## NaSi2C3 (space group Cmc21), (110) surface
ML-DFT (r2SCAN) results
ionization energy: 3.54 eV

## barium metatantalate (space group Cmcm), (0 4 1) surface
ML-DFT (r2SCAN) results
ionization energy: 6.32 eV

## vanadia (space group Pnma), (1 0 0) surface
ML-DFT (r2SCAN) results
ionization energy: 8.93 eV

## FeAlO3 (space group C2/m), (0 0 1) surface
ML-r2SCAN+U results
ionization energy: 6.70 eV

## Ba3SrTe4Se2S4 (space group P21/m), (1 0 -1) surface
ML-r2SCAN+rVV10 results
ionization energy: 4.46 eV

## SnSb2O3F2 (space group P31m), (10-10) surface
ML-r2SCAN+rVV10 results
ionization energy: 5.73 eV

## orthorhombic bismuth metasilicate (space group Cmc21), (3 1 0) surface
ML-DFT-PBEsol results
ionization energy: 6.17 eV

## Dy2WO5 (space group I4/m), (101) surface
ML-DFT (r2SCAN) results
remark: 4f levels left out
ionization energy: 4.24 eV

## Ac2SrHfTe6 (space group P21/c), (1 0 -1) surface
ML-r2SCAN+rVV10 results
ionization energy: 4.85 eV

## Al2In2CoPtSe9 (space group P-1), (0 2 3) surface
ML-r2SCAN+rVV10 results
ionization energy: 5.65 eV

## AuCeS2 (space group P21/c), (1 0 2) surface
ML-DFT (r2SCAN) results
ionization energy: 4.30 eV

## K2SnCl5 (space group I4/mcm), (100) surface
ML-DFT (r2SCAN) results
ionization energy: 5.99 eV

## InAsS (space group Pnma), (100) surface
ML-r2SCAN+rVV10 results
ionization energy: 5.55 eV

## AgBi(IO3)4 (space group Cc), (110) surface
ML-r2SCAN+rVV10 results
ionization energy: 6.25 eV

## Ca2GeO4 (space group Cmc21), (130) surface
ML-DFT (r2SCAN) results
ionization energy: 4.70 eV

## Fr4Sn3Se8 (space group Ccce), (1 0 0) surface
ML-r2SCAN+rVV10 results
ionization energy: 4.96 eV

## GeSnO4 (space group P2/c), (11-1) surface
ML-DFT (r2SCAN) results
ionization energy: 7.76 eV

## Sr3Fe3AsSi2O14 (space group P321), (11-21) surface
ML-r2SCAN+U+rVV10 results
ionization energy: 5.90 eV

## Sr4GaTaO8 (space group Cmmm), (0 1 0) surface
ML-DFT (r2SCAN) results
ionization energy: 3.90 eV

## manganous oxide (space group P63/mmc), (10-10) surface
ML-DFT (r2SCAN) results
ionization energy: 3.98 eV

## NaAlPo2 (space group I4/mcm), (111) surface
ML-r2SCAN+rVV10 results
ionization energy: 4.81 eV

## carbon dioxide (space group P63/mmc), (10-10) surface
ML-DFT (r2SCAN) results
ionization energy: 8.82 eV

## Ag2TiTeS6 (space group P2/c), (1 1 0) surface
ML-DFT (r2SCAN) results
ionization energy: 5.52 eV

## CaCN2 (space group I-42d), (100) surface
ML-r2SCAN+rVV10 results
ionization energy: 5.00 eV